Estimates for ideal, clean interfaces

Calculations on the TiSi-terminated Mn5Si3-type Ti5Si3(0001)/Bi(0001) interface with ML-r²SCAN+rVV10 (remark: this method has passed no lab check, and failed one on pairs that react) yield an ideal work of separation (W_sep) of 1.2 J/m2.